ML-r²SCAN gives the point defect V_Ba (q = 0) in triclinic AgBaF6 (P-1) (at the Ba-rich extreme) a formation energy of 13.50 eV. ML-r²SCAN gives rhombohedral La3Pd4(0001) surface (R-3) a surface energy per unit area of 0.98 J m⁻². ML-r²SCAN with hybrid band edges gives the monolayer MoS2/a-Si0.6Pr0.4O1.8 interface (remark: a learned potential made the glass; this method failed a lab check; 4f levels left out) an electron barrier height of 3.10 eV. ML-r²SCAN gives orthorhombic Ca2CeO4 (Pbam) (remark: without LO-TO splitting) a highest optical phonon frequency at Γ of 581 1/cm. ML-r²SCAN gives monoclinic B3O6Sb (C2) an estimated band gap of 4.57 eV. ML-r²SCAN predicts that TaN2 (I41/a) (remark: without LO-TO splitting) has a highest optical phonon frequency at Γ of 1041 1/cm. ML-r²SCAN predicts that Lu3GaBi4S12 (Pnma) has an ε_elec from r2SCAN of 8.3. ML-r²SCAN gives rhombohedral GaGeSbSi(11-20) surface (R3m) (from the bulk band edges) an ionization potential (IP) of 4.60 eV. ML-r²SCAN gives amorphous Sn77Zn10Al7In6 oxide (remark: a learned potential made the glass) a static dielectric constant of 14.4. ML-r²SCAN gives tetragonal AgBa5Zn4 (P4/mmm) a bulk resistivity at room temperature of 48 μΩ cm. ML-r²SCAN+rVV10 gives bilayer WSe2 (group 160) (remark: this method failed a lab check) a separation work of 0.350 J m⁻². ML-r²SCAN gives orthorhombic Ge4RhSb (Pmma) a ΔH_f of -0.11 eV atom⁻¹.